ML estimates for possibly hypothetical materials (not simulated directly):

Within ML-r2SCAN+rVV10, a CuPd(110)/Sr-terminated SrHfO3(010) stack (remark: this method failed a lab check) is found to have an interface separation energy of 1.11 J/m2. an Y(0001)/Mo2C(101) stack was studied in ML-r2SCAN+rVV10 (remark: this method failed a lab check), where its interface separation energy equals 3.66 J/m2. a CuZn(110)/Sr-terminated SrSnO3(010) stack was studied in ML-r2SCAN+rVV10 (remark: this method failed a lab check), where its interface separation energy equals 0.81 J/m2. Within ML-r2SCAN+rVV10, a Cr(110)/Mo2N(001) stack (remark: this method failed a lab check) is found to have an interface separation energy of 3.82 J/m2. a Pt3Sn(111)/ZrO2-terminated BaZrO3(001) stack was studied in ML-r2SCAN+rVV10 (remark: this method failed a lab check), where its interface separation energy equals 1.17 J/m2. Within ML-r2SCAN+rVV10, a Pd(001)/Zr-terminated Zr2SnC(0001) stack (remark: this method failed a lab check) is found to have an interface separation energy of 5.51 J/m2. Re(0001) on O-ended PdCoO2(0001) (delafossite structure) was studied in ML-r2SCAN+rVV10 (remark: this method failed a lab check), where its interface separation energy equals 3.85 J/m2. K(110) on V-ended V3Si(111) (A15 structure) was studied in ML-r2SCAN+rVV10 (remark: this method failed a lab check), where its interface separation energy equals 1.06 J/m2. an Al(001)/VC(110) stack was studied in ML-r2SCAN+rVV10 (remark: this method failed a lab check), where its interface separation energy equals 3.80 J/m2. Within ML-r2SCAN+rVV10, an Al(001)/TaB(111) stack (remark: this method failed a lab check) is found to have an interface separation energy of 3.34 J/m2. Within ML-r2SCAN+rVV10, a Hf(0001)/PdSi(111) stack (remark: this method failed a lab check) is found to have an interface separation energy of 3.96 J/m2. Cu3Au(111) on VSi-ended V3Si(001) (A15 structure) was studied in ML-r2SCAN+rVV10 (remark: this method failed a lab check), where its interface separation energy equals 3.41 J/m2.